| formula | theory | work of adhesion W_adh for rigid separation [J/m2] |
|---|---|---|
| ML MoSSe (Se side down)/Ni(110) | ML-r2SCAN+rVV10 | 1.41 |
| ML MoSi2N4/ZrC(100) | ML-r2SCAN+rVV10 | 0.39 |
| ML α-In2Se3 (octahedral In down)/Pb(111) | ML-r2SCAN+rVV10 | 0.52 |
| ML WSi2N4/Td-MoTe2 | ML-r2SCAN+rVV10 | 0.27 |
| ML Bi2Se3/Co(0001) | ML-r2SCAN+rVV10 | 1.94 |
| ML HfS2/Ni(100) | ML-r2SCAN+rVV10 | 1.76 |
| monolayer SnS2 on ZrSiS | ML-r2SCAN+rVV10 | 0.24 |
| ML HfS2/Ta(100) | ML-r2SCAN+rVV10 | 2.90 |